| Formula | Space group | Theory | Lowest photon energy with direct absorption coefficient α_dir ≥ 1 μm⁻¹ [eV] |
|---|---|---|---|
| monoclinic Na2TiBr3F3 | P21 | ML-r2SCAN+rVV10 shifted to the HSE06 gap | 3.29 |
| Y2NiB8O16 | Cmc21 | ML-r2SCAN shifted to the HSE06 gap | 5.83 |
| monoclinic KNa2VF8 | P2/m | ML-r2SCAN shifted to the HSE06 gap | 3.95 |
| Rb4Lu2Be3RuO10 | P-1 | ML-r2SCAN shifted to the HSE06 gap | 2.19 |
| monoclinic Cs2ThZr4Te4S11 | C2/m | ML-r2SCAN+rVV10 shifted to the HSE06 gap | 1.60 |
| monoclinic CaWBr6 | C2 | ML-r2SCAN+rVV10 shifted to the HSE06 gap | 1.44 |
| tetragonal Cs4RhTe5 | I4 | ML-r2SCAN shifted to the HSE06 gap | 1.06 |
| Na3MoO3F3 | R3 | ML-r2SCAN shifted to the HSE06 gap | 5.71 |
| tetragonal Na2YBO4 | I-4 | ML-r2SCAN shifted to the HSE06 gap | 6.03 |
| trigonal GdGeSbO6 | P-31c | ML-r2SCAN+U shifted to the HSE06 gap | 5.67 |
| K3PdF5 | P4/mbm | ML-r2SCAN shifted to the HSE06 gap | 5.00 |
| rhombohedral InSc(AlO3)2 | R-3 | ML-r2SCAN shifted to the HSE06 gap + spin-orbit coupling | 5.48 |
| tetragonal AgGaTe2 | I41/acd | ML-r2SCAN+rVV10 shifted to the HSE06 gap | 1.29 |
| kalistrontite (K2Sr(SO4)2) | - | ML-r2SCAN shifted to the HSE06 gap | 8.67 |
| monoclinic C15H15BrN2O4 | Cc | ML-r2SCAN+rVV10 shifted to the HSE06 gap | 3.58 |
| orthorhombic SrYGa3O7 | P212121 | ML-r2SCAN shifted to the HSE06 gap | 5.00 |